A fitted model's guesses for known or invented materials:

Calculations on OsSbO4 [P21/m] with ML-r2SCAN yield an average linear thermal expansion coefficient at 300 K of 5.3 10⁻⁶/K.
Calculations on a (110) slab of Mg₃Si₂As₂Se₄ [No. 122] with ML-r2SCAN yield a surface energy σ of 0.58 J/m².
With ML-r2SCAN, we obtain for a (10-11) slab of NaCsO (sodium cesium oxide) [No. 194] an ionisation energy of 1.74 eV.
Calculations on TiN (001) bonded to Mo-terminated Mo₃Si (001) with ML-r2SCAN+rVV10 (remark: this method failed a lab check) yield a work of separation of 2.33 J/m².